Q: What does ML-r2SCAN meta-GGA give for ScPdN (Pnma)?
A: The Drude plasma energy ħΩ_p is 0.8 eV.

Q: What does ML-r2SCAN meta-GGA give for HfTi5Pt6 (P4/mmm)?
A: The Drude plasma energy ħΩ_p is 4.7 eV.

Q: What does ML-r2SCAN meta-GGA give for tetragonal MgPdCu₂ (P4/mmm, tetragonal)?
A: The Drude plasma energy ħΩ_p is 6.3 eV.

Q: What does ML-r2SCAN meta-GGA give for tetragonal Au₃InGe (P4/nbm, tetragonal)?
A: The Drude plasma energy ħΩ_p is 6.0 eV.

Q: What does ML-r2SCAN meta-GGA give for tetragonal Co₁₆OsPt₁₅ (P4/mmm, tetragonal)?
A: The Drude plasma energy ħΩ_p is 5.0 eV.

Q: What does ML-r2SCAN meta-GGA give for LaTi8Pd2Pt (I4/mmm)?
A: The Drude plasma energy ħΩ_p is 3.0 eV.

Q: What does ML-r2SCAN meta-GGA give for tetragonal Zr₆RuGe₂ (I-4m2, tetragonal)?
A: The Drude plasma energy ħΩ_p is 2.5 eV.

Q: What does ML-r2SCAN+rVV10 give for monoclinic WVO₃ (P2/m, monoclinic)?
A: The Drude plasma energy ħΩ_p is 1.7 eV.

Q: What does ML-r2SCAN meta-GGA give for tetragonal LaRhPdGa₂ (I-4m2, tetragonal)?
A: The Drude plasma energy ħΩ_p is 4.5 eV.

Q: What does ML-r2SCAN meta-GGA give for hexagonal Al₅Pt₄Te (P-6m2, hexagonal)?
A: The Drude plasma energy ħΩ_p is 4.8 eV.

Q: What does ML-r2SCAN meta-GGA give for tetragonal CrRu₄In₃ (I4/mmm, tetragonal)?
A: The Drude plasma energy ħΩ_p is 3.9 eV.

Task: estimate the ML-r2SCAN meta-GGA result for Nd3AgAu3 (Imm2).
Answer: Drude plasma energy ħΩ_p 3.4 eV

Q: What does ML-r2SCAN meta-GGA give for monoclinic La₃Ta₃Ge₃₁Sb₂ (C2/m, monoclinic)?
A: The Drude plasma energy ħΩ_p is 1.8 eV.

Q: What does ML-r2SCAN meta-GGA give for tetragonal TiAgZnIn (P4mm, tetragonal)?
A: The Drude plasma energy ħΩ_p is 4.1 eV.

Task: estimate the ML-r2SCAN meta-GGA result for tetragonal FeRhAl₂ (P4/mmm, tetragonal).
Answer: Drude plasma energy ħΩ_p 3.4 eV

Q: What does ML-r2SCAN meta-GGA give for Zn2CoMg (Pmmm)?
A: The Drude plasma energy ħΩ_p is 3.8 eV.

Task: estimate the ML-r2SCAN meta-GGA result for orthorhombic RhGa₂Al (Cmcm, orthorhombic).
Answer: Drude plasma energy ħΩ_p 4.6 eV

Task: estimate the ML-r2SCAN meta-GGA result for tetragonal Rb₂Y₂Si₃Ni₃Sn₂ (I-42d, tetragonal).
Answer: Drude plasma energy ħΩ_p 2.6 eV

Q: What does ML-r2SCAN meta-GGA give for monoclinic Y₃Ru₂Ge₄ (C2/m, monoclinic)?
A: The Drude plasma energy ħΩ_p is 2.7 eV.

Task: estimate the ML-r2SCAN meta-GGA result for monoclinic Pd₃PtGe (C2/m, monoclinic).
Answer: Drude plasma energy ħΩ_p 4.7 eV

Q: What does ML-r2SCAN meta-GGA give for La21Hf6Mg2Cu4Pd3 (Pm)?
A: The Drude plasma energy ħΩ_p is 1.6 eV.

Q: What does ML-r2SCAN meta-GGA give for orthorhombic Ti₉Cr₃Sn₃Ru₈ (Pmn2₁, orthorhombic)?
A: The Drude plasma energy ħΩ_p is 1.9 eV.

Q: What does ML-r2SCAN meta-GGA give for hexagonal Ce₅Al₄₀Co₈Cu₁₂ (P-6m2, hexagonal)?
A: The Drude plasma energy ħΩ_p is 2.2 eV.

Q: What does ML-r2SCAN meta-GGA give for trigonal SrZnGe₂ (P3m1, trigonal)?
A: The Drude plasma energy ħΩ_p is 2.7 eV.

Q: What does ML-r2SCAN meta-GGA give for Sc3Nb2Co7 (R-3m)?
A: The Drude plasma energy ħΩ_p is 2.3 eV.

Q: What does ML-r2SCAN meta-GGA give for monoclinic LaRuGe₂ (P2₁/m, monoclinic)?
A: The Drude plasma energy ħΩ_p is 3.5 eV.

Q: What does ML-r2SCAN meta-GGA give for trigonal Y₆PtSe₅ (P-3, trigonal)?
A: The Drude plasma energy ħΩ_p is 1.7 eV.

Task: estimate the ML-r2SCAN meta-GGA result for hexagonal LiMn₆V₂₄Fe₃Ag (P-6m2, hexagonal).
Answer: Drude plasma energy ħΩ_p 2.2 eV

Task: estimate the ML-r2SCAN meta-GGA result for tetragonal SrAu₅Ga (I-4m2, tetragonal).
Answer: Drude plasma energy ħΩ_p 4.5 eV

Task: estimate the ML-r2SCAN meta-GGA result for rhombohedral Cs₂MgZn₃F₁₂ (R-3m, rhombohedral).
Answer: Drude plasma energy ħΩ_p 1.2 eV

Q: What does ML-r2SCAN meta-GGA give for Sc24Al5Ga10Sn3 (P4/mbm)?
A: The Drude plasma energy ħΩ_p is 1.3 eV.

Task: estimate the ML-r2SCAN meta-GGA result for orthorhombic PtCu₇ (Pmmm, orthorhombic).
Answer: Drude plasma energy ħΩ_p 6.4 eV